crystal	symmetry	functional	electronic permittivity in HSE06
LaMoN₃	#15	ML-HSE06, on the structure from r2SCAN	6.42